Crystal, Symmetry, System, Theory, Result
Hf6CuC4, No. 63, (001) surface plane, ML-RPBE, DFT-RPBE adsorption energy E_ads of C 0.78 eV
Na3GeO4, Pmn21, -, ML-r2SCAN+U, bulk modulus B0 47.8 GPa
Zr2Al6Zn2Sb2OsPt, No. 166, "Pt diffusion via vacancies, path: the easiest", ML-r2SCAN on a learned potential's paths, migration energy 3.17 eV
Ba2Mg3AlC4, P-4m2, -, ML-r2SCAN, ΔEf 0.07 eV per atom